# Values estimated by a neural network for real and hypothetical materials

With ML-r2SCAN+rVV10, we obtain for amorphous B48Ge31Hf21 oxide (remark: a learned potential made the glass) a Young's modulus of 56 GPa. With ML-r2SCAN+rVV10, we obtain for a-In$_{17}$Sb$_{24}$Se$_{42}$S$_{17}$ (at.%) (remark: a learned potential made the glass) a Young's modulus of 26.2 GPa. With ML-r2SCAN+rVV10, we obtain for amorphous Al55Nb20Hf20Si5 oxide (remark: a learned potential made the glass) a Young's modulus of 133 GPa. With ML-r2SCAN+rVV10, we obtain for amorphous Fe75Lu25 oxynitride with 6% N (remark: a learned potential made the glass) a Young's modulus of 104 GPa.